| Compound | Symmetry | Functional | ab-plane hole mass [m_0] |
|---|---|---|---|
| Hg3ZrMg3Se10 | P-4 | ML-r2SCAN+rVV10 | 1.68 |
| Ba4As2Te | I-42d | ML-r2SCAN meta-GGA | 0.73 |
| CdSr2Br6 | P-3 | ML-r2SCAN+rVV10 | 3.3 |
| K5Na5La2F16 | R32 | ML-r2SCAN meta-GGA | 17.4 |
| Zr3ThO8 | P-42m | ML-r2SCAN meta-GGA | 2.65 |
| Cu2Ga5InTeSe12 | I-4 | ML-r2SCAN meta-GGA | 2.18 |
| Ca3BN3 | P4/mmm | ML-r2SCAN meta-GGA | 0.52 |
| NiBaH6 | R-3m | ML-r2SCAN meta-GGA | 1.16 |
| Mn2Pr2O3Se2 | I4/mmm | ML-r2SCAN meta-GGA | 1.20 |
| CsBrO3 | R3 | ML-r2SCAN meta-GGA | 5.4 |
| Bi3TeO9B | I-42m | ML-r2SCAN meta-GGA | 1.46 |
| CoCaTl2F6 | R-3m | ML-r2SCAN+U | 17.4 |